Estimated by a model fitted to DFT

Q: What does surrogate r2SCAN+rVV10 give for the Sr4As2O(001) [I4/mmm]/SiO2(100) [I-42d] interface?
A: The ideal work of separation is 1.72 J m⁻².

Task: estimate the surrogate r2SCAN+rVV10 result for P-6m2 WC(10-11) on P4/mbm Hf3Si2(100).
Answer: ideal work of separation 4.39 J m⁻²